Estimated by a model fitted to DFT

- monoclinic HfO2, Re–W complex (Re_Hf–W_Hf): estimated HSE binding energy (positive if they attract) (Re_Hf(-1) + W_Hf(0) → Re_Hf–W_Hf(-1)) 0.36 eV